# Approximate values from a learned model for real and hypothetical materials (not first-principles results)

ML-r2SCAN+U predicts that Na2V(PO4)2 in P212121 has a mean electron effective mass of 21.6 m_e.

an ML model of a dielectric-dependent hybrid with spin–orbit coupling predicts that β-Al0.5Ga1.5O3/β-Al0.5In0.25Ga1.25O3 on β-AlGaO3(010) (remark: this method failed a lab check) has an electron barrier from the first layer into the second of -0.32 eV.

ML-r²SCAN predicts that ZrBe7As16O49 in P-1 (remark: without LO-TO splitting) has a highest zone-center phonon frequency of 1048 cm-1.

ML-r²SCAN gives monoclinic barium scandium titanium selenide Ba3Sc3Ti2Se6 in P2/m a phonon-limited resistivity at 300 K of 145 μΩ cm.

ML-r2SCAN+rVV10 with HSE06 band edges gives Pnma ZrPtGe(100) on P2/c YTaO4(11-1), fit 2 (remark: this method failed a lab check) an electron barrier of 0.92 eV.

ML-r2SCAN+rVV10 predicts that hexagonal intermetallic CsAuBi in P63/mmc has a formation energy of -0.35 eV/atom.

an ML model of a dielectric-dependent hybrid with spin–orbit coupling predicts that KTaO3/SrxPb1−xZrO3 (x = 0.5), pseudomorphic on La0.5Y0.5ScO3(001) (remark: this method failed a lab check) has a hole barrier from the first layer into the second of -1.03 eV.

ML-r2SCAN with HSE06 band edges predicts that the point defect Zn_Sn in trigonal manganese tin oxide MnSn3O8 in P3221 (at the chemical potential limit most favorable to the defect) (remark: further charges may be stable) has a formation energy with Fermi level in mid gap of 2.76 eV.

ML-G0W0 with spin-orbit coupling gives monoclinic Cd4SiSe6 in Cc a predicted band gap of 2.09 eV.

ML-r2SCAN+rVV10 predicts that Au5Ge2As3 in P1 has a formation energy of 0.02 eV/atom.

ML-HSE06 gives orthorhombic Nb4Sr10Si6O in Immm a predicted band gap of 0.00 eV.

ML-r2SCAN+rVV10 predicts that tetragonal potassium platinum germanide K5Pt8Ge8 (001) in I4/mmm has a work function of 1.95 eV.

ML-r²SCAN gives triclinic AgIn5Hf2B8O24 in P-1 a predicted band gap of 2.42 eV.

ML-RPBE predicts that hexagonal intermetallic PtPb (10-10) in P63/mmc has an adsorption energy of O by RPBE of 1.83 eV.

ML-r2SCAN+rVV10 gives triclinic bismuth copper oxide BiCu4O4 (10-1) in P-1 a surface energy of 0.62 J/m2.

ML-r²SCAN predicts that a dilute Si solute in Zr in Im-3m has a heat of solution from its element of -1.00 eV.